Approximate values: calculated results with some random noise added.

Method: approximate HSE06 + spin-orbit coupling; property: electron barrier from the first layer into the second; structure: Si0.59375Ge0.40625/Si0.9375Sn0.0625 on Si0.71875Ge0.28125(001); value: about -0.20 eV.
According to approximate HSE06 + spin-orbit coupling, the electron barrier from the first layer into the second for the Al0.3125Ga0.6875As0.9375P0.0625/Ge heterojunction, (110) orientation, at the in-plane lattice constant of Ge (remark: this method failed a lab check: barrier for electrons) equals about -0.1 eV.
When β-Al1.5In0.5O3/β-Ga2O3 on β-Al0.75Ga1.25O3(001) is treated with approximate dielectric-dependent hybrid + spin-orbit coupling, the electron barrier from the first layer into the second is -0.5 eV.
Within approximate HSE06 + spin-orbit coupling, the electron barrier from the first layer into the second for In0.375Al0.625As/GaAs0.3125Sb0.6875 on InP(001) comes to -0.06 eV.
When the In0.625Ga0.375As0.75P0.25/InP heterojunction, (001) orientation, at the in-plane lattice constant of InP is treated with approximate HSE06 + spin-orbit coupling, the electron barrier from the first layer into the second is about 0.37 eV.
For a system consisting of the ZnxMg1−xTe (x = 0.3125)/Hg0.1875Mg0.8125Se0.6875Te0.3125 heterojunction, (001) orientation, at the in-plane lattice constant of GaSb, the approximate HSE06 + spin-orbit coupling electron barrier from the first layer into the second is about -0.89 eV.
According to approximate HSE06 + spin-orbit coupling, the electron barrier from the first layer into the second for the In0.75Al0.1875Ga0.0625As0.625Sb0.375/In0.25Al0.1875Ga0.5625Sb heterojunction, (110) orientation, at the in-plane lattice constant of GaSb equals about 0.55 eV.
Q: What is the approximate HSE06 + spin-orbit coupling electron barrier from the first layer into the second for the Zn0.875Cd0.125Se0.3125Te0.6875/In0.4375Al0.4375Ga0.125As0.375P0.125Sb0.5 heterojunction, (110) orientation, at the in-plane lattice constant of ZnTe (remark: this method failed a lab check: barrier for electrons)? A: about 0.03 eV.
At the approximate HSE06 + spin-orbit coupling level, the electron barrier from the first layer into the second for the InAs1−xPx (x = 0.375)/InxAl1−xAs (x = 0.8125) heterojunction, (110) orientation, at the in-plane lattice constant of InAs0.625P0.375 is about 0.14 eV.
The predicted electron barrier from the first layer into the second for the AlxGa1−xP (x = 0.6875)/AlP heterojunction, (001) orientation, at the in-plane lattice constant of AlP, using approximate HSE06 + spin-orbit coupling, is about -0.1 eV.
We consider the InxGa1−xSb (x = 0.0625)/InAs1−xSbx (x = 0.125) heterojunction, (001) orientation, at the in-plane lattice constant of In0.0625Ga0.9375Sb, for which the approximate HSE06 + spin-orbit coupling electron barrier from the first layer into the second is about -0.89 eV.
